ML-HSE gives Sb(O) in Sb2O3 in P2_1/c (remark: further charges may be stable) a transition level above valence band (0/-1) of 1.92 eV.

ML-r²SCAN with HSE06 band edges gives O(P) in ordered GaAs0.875P0.125 in F-43m (remark: further charges may be stable) a transition level above valence band (0/-1) of 1.04 eV.

ML-HSE predicts that Ge(S) in FeS4 in C222_1 (remark: further charges may be stable) has a transition level above valence band (0/-1) of 1.26 eV.

ML-HSE predicts that Si(P) in ordered ZnSn0.5Ge0.5P2 in I-4 (remark: further charges may be stable) has a transition level above valence band (0/-1) of 0.32 eV.

ML-DD-RSH-CAM gives Sb(Sn) in Pt2SnS6 in C2/m (remark: further charges may be stable) a transition level above valence band (0/-1) of 1.93 eV.

ML-DD-RSH-CAM predicts that Zn(N) in MgV7Zn14ReN24 in P-1 (remark: further charges may be stable) has a transition level above valence band (0/-1) of 2.21 eV.

ML-r²SCAN+rVV10 with HSE06 band edges predicts that Sn(In) in ordered CuIn0.5Al0.5Te2 in I-42m (remark: further charges may be stable) has a transition level above valence band (0/-1) of 0.97 eV.

ML-HSE predicts that Al(N) in RaGaON in Pca2_1 (remark: further charges may be stable) has a transition level above valence band (0/-1) of 2.05 eV.

ML-r²SCAN with HSE06 band edges predicts that Fe(Sc) in YSc3O6 in P2_1/m (remark: further charges may be stable) has a transition level above valence band (0/-1) of 2.96 eV.

ML-r²SCAN+rVV10 with HSE06 band edges gives Cl on F's site in Cs5ClF4 in C2/m (remark: further charges may be stable) a transition level above valence band (0/-1) of 6.27 eV.

ML-r²SCAN+rVV10 with HSE06 band edges predicts that Li(Hg) in ordered Mg0.75Hg0.25Br2 in R-3m (remark: further charges may be stable) has a transition level above valence band (0/-1) of 0.85 eV.

ML-HSE gives Al on S's site in WS2 in P63/mmc (remark: further charges may be stable) a transition level above valence band (0/-1) of 0.60 eV.